Estimated by a model fitted to DFT

{"formula": "Cmcm YSi(010) on P6/mmm Li3N(10-10)", "xc": "ML-predicted r2SCAN+rVV10", "remark": "this method failed a lab check: work of separation", "work of separation [J/m²]": 1.2}
{"formula": "Fm-3m Cu(110) on P6222 TaGe2(10-11)", "xc": "ML-predicted r2SCAN+rVV10", "work of separation [J/m²]": 2.9}
{"formula": "cubic Nb3Sn (110) deposited on cubic RbI (110)", "xc": "ML-predicted r2SCAN+rVV10", "remark": "this method failed a lab check: work of separation", "work of separation [J/m²]": 0.8}
{"formula": "fcc Cu (100) deposited on ZrSi2-type HfGe2 (001)", "xc": "ML-predicted r2SCAN+rVV10", "work of separation [J/m²]": 2.7}
{"formula": "YB6 (111)–Ru (0001) interface", "xc": "ML-predicted r2SCAN+rVV10", "remark": "this method has passed no lab check, and failed one on pairs that react", "work of separation [J/m²]": 3.5}
{"formula": "trigonal Ge2As2Te5 (0001) deposited on orthorhombic Zn2SnO4 (010) [spinel (110)]", "xc": "ML-predicted r2SCAN+rVV10", "work of separation [J/m²]": 0.5}
{"formula": "cubic ScPt3 (110) deposited on cubic MgAl2O4 (100)", "xc": "ML-predicted r2SCAN+rVV10", "remark": "this method failed a lab check: work of separation", "work of separation [J/m²]": 2.2}
{"formula": "fcc Ag (100) deposited on rhombohedral Sr2NBr (0001)", "xc": "ML-predicted r2SCAN+rVV10", "remark": "this method failed a lab check: work of separation", "work of separation [J/m²]": 0.4}
{"formula": "YB2 (10−11)–Nb (110) interface", "xc": "ML-predicted r2SCAN+rVV10", "remark": "this method has passed no lab check, and failed one on pairs that react", "work of separation [J/m²]": 3.2}
{"formula": "cubic BaMoO3 (111) deposited on hexagonal NbSi2 (0001)", "xc": "ML-predicted r2SCAN+rVV10", "work of separation [J/m²]": 3.4}
{"formula": "orthorhombic W2C (010) deposited on loellingite FeAs2 (010)", "xc": "ML-predicted r2SCAN+rVV10", "remark": "this method failed a lab check: work of separation", "work of separation [J/m²]": 3}
{"formula": "TaN (10-10) (P-6m2) deposited on orthorhombic FeAl3Si2 (001)", "xc": "ML-predicted r2SCAN+rVV10", "work of separation [J/m²]": 3}